Surrogate-model predictions

Compound	System	Theory	Migration barrier [eV]
fcc Ag	vacancy-mediated vanadium diffusion on the Ag sublattice	ML-predicted r²SCAN	0.63